Crystal	Functional	Remark	Electron barrier [eV]
monolayer SnSe2 on Ir(100)	ML-r²SCAN+rVV10 with HSE06 band edges	this method failed a lab check	0.27
1L-antimonene on an Os(0001) electrode	ML-r²SCAN+rVV10 with HSE06 band edges	this method failed a lab check	0.92
1L-MoSSe (S side down) on a Nb(110) electrode	ML-r²SCAN+rVV10 with HSE06 band edges	this method failed a lab check	0.66
monolayer phosphorene on Rh(111)	ML-r²SCAN+rVV10 with HSE06 band edges	this method failed a lab check	0.48
monolayer PdS2 on Ti3C2Cl2	ML-r²SCAN+rVV10 with HSE06 band edges	this method failed a lab check	0.64
1L-HfSe$_{2}$ on a Mg(10$\bar{1}$0) electrode	ML-r²SCAN+rVV10 with HSE06 band edges	this method failed a lab check	0.16
1L-SnSe$_{2}$ on a Hf(0001) electrode	ML-r²SCAN+rVV10 with HSE06 band edges	this method failed a lab check	0.60
monolayer MoSe2 on MoSi2(110)	ML-r²SCAN+rVV10 with HSE06 band edges	this method failed a lab check	0.55
1L-HfS$_{2}$ on a Ta(111) electrode	ML-r²SCAN+rVV10 with HSE06 band edges	this method failed a lab check	0.45
monolayer Bi2Se3 on W(100)	ML-r²SCAN+rVV10 with HSE06 band edges	this method failed a lab check	-0.48
monolayer PbI2 on Ti2CCl2	ML-r²SCAN+rVV10 with HSE06 band edges	this method failed a lab check	0.56
monolayer ZrSe2 on TiC(100)	ML-r²SCAN+rVV10 with HSE06 band edges	this method failed a lab check	0.25